Estimates, from a fitted model

# ML-estimated bulk modulus [gigapascals]; ML-estimated linear thermal expansion coefficient [10⁻⁶/K]; ML-estimated modulus of elasticity [gigapascals]
NaFe2P2 = 63 20 110
tetragonal BaLaO5SrTm (P4mm) = 102 12 137
La2Er = 33.2 9 44.4
Cs0.7566K0.0234MnO2 = 51 17 63
SeCu3 = 86 18 75
LaAl2Pt5 = 170 11 175
Cd2C = 94 14 112
Ba3Ca2Mg3C8N16 = 73 14 73
RbSmF4 = 49.1 19 57
CsTlNiICl3 = 15.0 29 17.7
F2 = 4.01 44 8.9
BaPb6 = 34.7 22 35.3
Sr2CoSbO6 = 153 10 167
Bi0.98Au0.02S = 40.5 16 43.7
Co5Si3 = 208 12 256
hexagonal Y3TaFe8 (P63/mmc) = 121 11 148
YbMg2Ga1.8B0.2 = 55 18 82
CsErO2 = 88 13 122
Ho6MnSb2 = 63 12 88
Sr2CaTl2(CuO4)2 = 120 13 128
Al2Mo = 157 10 233
cubic Au2Se (Pn-3m) = 51 9 14.0
RbReS4 = 14.9 30 19.3
CoH2BrO5 = 33.8 26 52